Output of a DFT surrogate for known or invented materials (not first-principles results)

Q: What does ML-r2SCAN+U give for a pair of Co_K and K_Co antisite defects in Co₇K₇O₁₆ (P4̄, #81) (charge: 0)?
A: The antisite pair formation energy (nearby sites) is 2.53 eV.